Estimates from a network trained on simulations for materials that may not exist (not calculations):

an Ag(100) contact to monolayer BiOI was studied in ML-r²SCAN+rVV10, where its unrelaxed work of adhesion equals 0.50 J/m2.